# Estimates from a network trained on simulations

formula, symmetry, system, method, remark, result
MnMo2O7, P21, -, ML-DFT-r2SCAN, -, vibrational part of the static dielectric constant 4.15
InBiO3, Pnma, at 300 K, ML-r2SCAN+U, -, κph with boundary scattering for 100 nm grains 2.45 W m⁻¹ K⁻¹
Ni3Pt4Si, I4/mmm, -, ML-DFT-r2SCAN, -, unscreened free-carrier plasma energy ħω_p 4.29 eV
In0.5625Ga0.4375As/MgS0.8125Se0.1875 on InP(001), -, -, ML-HSE06+SOC, -, predicted band gap of In₀.₅₆₂₅Ga₀.₄₃₇₅As 0.60 eV
Ga₅Ir₄Cu, P4/mmm, -, ML-DFT-r2SCAN, -, "abs. cross section per particle volume (small sphere in water, 700–1350 nm) 4.56 μm²/μm³"
ZnHfGe₃O₉, R-3, -, ML-DD-r2SCANH with spin-orbit coupling, -, minimum direct energy gap less the fundamental gap with the dielectric-dependent hybrid DD-r²SCANH 0.091 eV
YTeCl, C2/m, -, ML-r2SCAN+rVV10 and r2SCAN, -, band strength A of the most intense IR absorption 282 km/mol
Ca2MgWO6, P21/c, "Co on Ca's site, in the growth that favours it most", ML-r2SCAN with HSE06 band edges, further charges may be stable, defect formation energy at the valence band maximum (q = +1) -1.27 eV